{"compound": "amorphous silicon tungsten oxynitride (Si0.75W0.25O0.794N0.971)", "method": "ML-r2SCAN meta-GGA", "remark": "a learned potential made the glass", "static dielectric constant": 8.9}
{"compound": "amorphous W0.55Hf0.39La0.06O2.52", "method": "ML-r2SCAN meta-GGA", "remark": "a learned potential made the glass", "static dielectric constant": 12.3}